Predictions of a model fitted to DFT for known or invented materials:

Crystal  Symmetry  System  Functional  Remark  Result
Fm-3m Ir(100) on I-42d AgInTe2(001)  -  -  ML-r²SCAN+rVV10 with HSE06 band edges  this method failed a lab check  n-type Schottky barrier height 0.57 eV
monoclinic K3Y3Al4Zn8  P2/m, No. 10  -  ML-PBEsol  -  B0 34.9 GPa
orthorhombic EuYBiF11  Ibam, No. 72  -  ML-r2SCAN  -  conduction-band effective mass 11.1 m_e
CaMg2Sb2  P-3m1  -  ML-r2SCAN  without LO-TO splitting  highest Γ-point phonon frequency 252 cm-1
cubic ordered Ga0.25Al0.75S  P-43m, No. 215  Al vacancy migration, ion charge: 3, path: the easiest  ML-r²SCAN+rVV10 on a learned potential's paths  -  activation energy for migration 1.11 eV
ZnGa4P4S  R3m  (01-15) surface  ML-r2SCAN  -  E_surf 0.97 J/m2
Ti21Be12Au18N14  Cmm2  (100) surface  an ML model of the study of adsorption in HSE06 (starting from r²SCAN's structures)  -  E_ads(H) from HSE06 -0.40 eV
tetragonal BaAg3Au (110) surface  I4mm, No. 107  -  ML-RPBE  -  ΔE_OH* (RPBE) -0.56 eV
monoclinic SrFe3CuP3O15  C2, No. 5  -  ML-r²SCAN+U  -  enthalpy of formation -2.11 eV atom⁻¹
orthorhombic Na2CoBiO4  Pba2, No. 32  -  ML-r²SCAN+rVV10  -  shear modulus of elasticity 26.2 GPa
BaCuBi  P63/mmc  -  ML-r2SCAN  without LO-TO splitting  highest Γ-point phonon frequency 145 cm-1
monoclinic Ac4Nb13PtN18 (10-1) surface  P2/m, No. 10  -  ML-r2SCAN  -  work function φ 2.80 eV
K2Cu2HfS4  C2/m  -  ML-HSE06  -  predicted band gap Eg 0.95 eV
amorphous As oxide  -  -  an ML model of a learned potential  -  mass density ρm 3.52 g/cc
Tl3SbO3  R3m  -  ML-r²SCAN+rVV10  without LO-TO splitting  highest Γ-point phonon frequency 612 cm-1
monoclinic PtGe2O6  P21/c, No. 14  v_O^{0}, in the oxygen-rich limit  ML-r2SCAN  -  E_form 3.07 eV